# ML estimates for materials that may not exist (not calculations)

According to ML-r2SCAN+rVV10, bilayer GaTe₃ (remark: this method failed a lab check) has a work of adhesion of 0.32 J m⁻². At the ML-r2SCAN+rVV10 level, bilayer NbPS4 (remark: this method failed a lab check) shows a work of adhesion of 0.26 J m⁻². At the ML-r2SCAN+rVV10 level, bilayer CdPb2O2Cl2 (remark: this method failed a lab check) shows a work of adhesion of 0.36 J m⁻². According to ML-r2SCAN+rVV10, bilayer SbO₂I (remark: this method failed a lab check) has a work of adhesion of 0.27 J m⁻². According to ML-r2SCAN+rVV10, bilayer CdZnP₂Se₆ (remark: this method failed a lab check) has a work of adhesion of 0.26 J m⁻². At the ML-r2SCAN+rVV10 level, bilayer TiMnTeO6 (remark: this method failed a lab check) shows a work of adhesion of 0.45 J m⁻². At the ML-r2SCAN+rVV10 level, bilayer AgCSO₃F₃ (remark: this method failed a lab check) shows a work of adhesion of 0.15 J m⁻². According to ML-r2SCAN+rVV10, bilayer Zr₂S₃O₁₀ (remark: this method failed a lab check) has a work of adhesion of 0.35 J m⁻². According to ML-r2SCAN+rVV10, bilayer NaClO2 (remark: this method failed a lab check) has a work of adhesion of 0.29 J m⁻². According to ML-r2SCAN+rVV10, bilayer CoTe (remark: this method failed a lab check) has a work of adhesion of 0.37 J m⁻². At the ML-r2SCAN+rVV10 level, bilayer SrHBr (remark: this method failed a lab check) shows a work of adhesion of 0.32 J m⁻². At the ML-r2SCAN+rVV10 level, bilayer ScRbAs2Se6 (remark: this method failed a lab check) shows a work of adhesion of 0.25 J m⁻².